Estimates, from a fitted model

Columns: ML-estimated bulk modulus [GPa]; ML-estimated melting point [kelvin]
Cr4InAgO8, 186 2100
YFe3.95Ru0.05P12, 152 1600
BaBi2, 36.5 1100
CaO6, 24.5 590
Mg3Ni, 57 1000
CuSO3, 43.5 690
SmBiO3, 84 1700
BaCu2S3, 63 1100
MnNaO5PbV, 60 1200
Os7N3, 392 2100
Te0.01Sn0.99, 50.0 500
YOs4Si12, 189 1900
BiRuNi, 144 1200
Cs3MnCl5, 15.8 810
CsAlTe2, 13.0 1100
Sr4Nb2O9, 98 2200
LiNiTe3Bi, 37.2 960
PdGe(OH)6 [No. 86], 48.5 670
ordered SnTe0.75Se1.25, 33.9 880
K4BaSi3O9, 53 1400
HfNbZrCr, 120 1700
RbC3 [No. 140], 22.6 1000
ZrHg2Se4, 38.2 1100
Zr3Bi, 94 1800